| compound | symmetry | case | theory | remark | result |
|---|---|---|---|---|---|
| Au (001)/ThO$_{2}$ (111) interface | - | - | ML-r2SCAN+rVV10 with HSE06 band edges | - | barrier height Φ$_{Bn}$ 3.19 eV |
| HfSn$_{2}$O$_{4}$ | No. 14 | (001) face, from the bulk band edges | ML-r2SCAN+rVV10 | - | IP 5.03 eV |
| Y4Mn2AgPd12Au12 | I4mm | - | ML-r2SCAN | - | plasma energy 4.02 eV |
| K$_{3}$Nd(PS$_{4}$)$_{2}$ | No. 155 | - | ML-r2SCAN+rVV10 | - | bulk elastic modulus 22.1 GPa |
| amorphous Si63La37 oxide | - | - | an ML model of a learned potential | - | mass density (ρ) 3.90 g cm⁻³ |
| C2/m TaTe2(20-1) on Im-3m Fe(110) | - | - | ML-r2SCAN+rVV10 | this method failed a lab check | work of separation (WoS) 1.65 J/m² |
| K12Ti11RuS30 | P1 | N on Ru's site | ML-HSE06 | further charges may be stable | (0/1-) level relative to the valence band maximum 1.01 eV |
| SrLa$_{2}$Al$_{2}$O$_{7}$ | No. 139 | Ta atom occupying an Al lattice site ($\mathrm{Ta_{Al}}$) | ML-HSE06 | further charges may be stable | (1+/0) level relative to the valence band maximum 4.19 eV |
| Sr$_{3}$Cr$_{2}$O$_{7}$ | No. 36 | - | ML-r2SCAN+U | - | shear modulus 73 GPa |
| amorphous SiGeTiZrO$_{x}$ (Si:Ge:Ti:Zr = 34:24:23:19) | - | - | ML-r2SCAN+rVV10 | a learned potential made the glass | elastic modulus 72 GPa |
| ordered Sc$_{0.25}$Ga$_{0.75}$N | No. 8 | Be atom occupying a N lattice site ($\mathrm{Be_{N}}$) | ML-HSE06 | further charges may be stable | (0/1-) level relative to the valence band maximum 2.40 eV |
| Li$_{3}$P$_{7}$ | No. 19 | - | ML-HSE06 | - | high-frequency dielectric constant 6.18 |